formula & symmetry & theory & average sound velocity [km s⁻¹] \\
\hline
tetragonal Al$_2$Ga$_6$Ca & I4/m & ML-DFT (r2SCAN) & 2.00 \\